compound, space group, method, estimated Eg [eV]
MnPd2CuCo2, Pmn21, ML-DFT (r2SCAN), 0.0